A fitted model's guesses for materials that may not exist

We ran ML-r2SCAN with HSE06 band edges on an IrSn2 contact to SiGe(110) (remark: this method failed a lab check) and found that its n-type SBH is 0.81 eV. When a WRh3 contact to ZnO(10-10) is calculated with ML-r2SCAN with HSE06 band edges (remark: this method failed a lab check), the n-type SBH is 0.14 eV. We ran ML-r2SCAN with HSE06 band edges on a MoPt2Si3 contact to 3C-SiC(110) (remark: this method failed a lab check) and found that its n-type SBH is 0.57 eV. When Ir2Si on AlSb(001) is calculated with ML-r2SCAN with HSE06 band edges (remark: this method failed a lab check), the n-type SBH is 0.99 eV. We ran ML-r2SCAN with HSE06 band edges on a Rh2Sb contact to BeTe(110) (remark: this method failed a lab check) and found that its n-type SBH is 1.90 eV. We ran ML-r2SCAN with HSE06 band edges on ReB2 on diamond(111) (remark: this method failed a lab check) and found that its n-type SBH is 4.29 eV. We ran ML-r2SCAN with HSE06 band edges on a PdPb2 contact to Ga2AsP(001) (remark: this method failed a lab check) and found that its n-type SBH is 1.27 eV. When a Ni3Ge contact to ZnO(10-10) is calculated with ML-r2SCAN with HSE06 band edges (remark: this method failed a lab check), the n-type SBH is 0.09 eV.